rhombohedral La3GaB2S9 (R-3m)
functional: ML-HSE
high-frequency dielectric constant: 6.21